* CuYTeS (P2_1/c, monoclinic), Cu vacancy, in the growth that favours it most: ML-r2SCAN with HSE06 band edges (remark: further charges may be stable) E_form (EF at midgap) 0.09 eV
* PdSrIO6 (C2, monoclinic), H interstitial defect: an ML model of the study of a defect (r2SCAN, against HSE06's band edges) (remark: further charges may be stable) defect formation energy (DFE) with EF at the center of the band gap, under defect-favoring growth conditions 0.51 eV
* HgCdS2 (Pmn21), In on S's site, in the growth that favours it most: ML-r2SCAN+rVV10 with HSE06 band edges (remark: further charges may be stable) E_form (EF at midgap) 1.99 eV
* Al2Cu2Te3Se (C2, monoclinic), Mg atom occupying a Cu lattice site, in the growth that favours it most: ML-r2SCAN+rVV10 with HSE06 band edges (remark: further charges may be stable) E_form (EF at midgap) 1.13 eV
* MgY2SiP4 (I-42m), Mg on Y's site, in the growth that favours it most: ML-r2SCAN with HSE06 band edges (remark: further charges may be stable) E_form (EF at midgap) 1.14 eV
* HfSb2WO8 (R3, rhombohedral), Cl atom occupying an O lattice site, in the growth that favours it most: ML-r2SCAN with HSE06 band edges (remark: further charges may be stable) E_form (EF at midgap) 0.99 eV
* InBiS3 (Pnma, orthorhombic), Sn atom occupying a Bi lattice site, in the growth that favours it most: ML-r2SCAN+rVV10 with HSE06 band edges (remark: further charges may be stable) E_form (EF at midgap) 0.54 eV
* CdZnS2 (P-4m2), Te on S's site, in the growth that favours it most: ML-r2SCAN+rVV10 with HSE06 band edges (remark: further charges may be stable) E_form (EF at midgap) 0.37 eV
* Zr2MgO5 (Cmcm, orthorhombic), O self-interstitial, in the growth that favours it most: ML-r2SCAN with HSE06 band edges (remark: further charges may be stable) E_form (EF at midgap) 1.57 eV
* Cs5Te3 (I4/m, tetragonal), Cs vacancy, in the growth that favours it most: ML-r2SCAN+rVV10 with HSE06 band edges (remark: further charges may be stable) E_form (EF at midgap) 0.61 eV
* ordered BeTe0.25S0.75 (Pmn2_1, orthorhombic), S antisite on the Be site, in the growth that favours it most: ML-r2SCAN with HSE06 band edges (remark: further charges may be stable) E_form (EF at midgap) 3.72 eV
* GaIn2Te3 (C2/m), I on Te's site: an ML model of the study of a defect (r2SCAN+rVV10, against HSE06's band edges) (remark: further charges may be stable) defect formation energy (DFE) with EF at the center of the band gap, under defect-favoring growth conditions 0.76 eV
* distrontium silicide (Sr2Si) (Pnma, orthorhombic), Er atom occupying a Sr lattice site, in the growth that favours it most: ML-r2SCAN with HSE06 band edges (remark: further charges may be stable) E_form (EF at midgap) 0.05 eV
* BeGa5SiBAs8 (P-42m), Pd on B's site, in the growth that favours it most: ML-r2SCAN+rVV10 with HSE06 band edges (remark: further charges may be stable) E_form (EF at midgap) 1.66 eV
* Zn2CaSrAs3 (C2/m, monoclinic), H interstitial defect: an ML model of the study of a defect (r2SCAN, against HSE06's band edges) (remark: further charges may be stable) defect formation energy (DFE) with EF at the center of the band gap, under defect-favoring growth conditions 1.35 eV
* V4MnCuO12 (C2, monoclinic), Zn atom occupying a Mn lattice site, in the growth that favours it most: ML-r2SCAN with HSE06 band edges (remark: further charges may be stable) E_form (EF at midgap) 0.37 eV